Surrogate-model predictions for known or invented materials (not first-principles results):

With ML-r2SCAN with HSE06 band edges, we obtain for Cl on O's site in ZnAlON (Pmc21) (remark: further charges may be stable) a (+1/0) donor level above the valence band of 3.4 eV.